These calculated values have been blurred a little, so none is exact

ZrSiO4 [I41/amd], N migration by the interstitial mechanism, zircon-type, charge +3 | approximate r2SCAN | migration barrier (in all three dimensions): 2.68 eV
BN [F-43m], mobile interstitial Hf, q = +4, zinc-blende | approximate r2SCAN | migration barrier (in all three dimensions): 4.18 eV
SiC [F-43m], interstitial oxygen diffusion, 3C, charge 0 | approximate r2SCAN (remark: r2SCAN's barrier changed by +0.33 eV from the smaller supercell to the larger, so it may not be converged in the cell's size) | migration enthalpy (in all three dimensions): 3.18 eV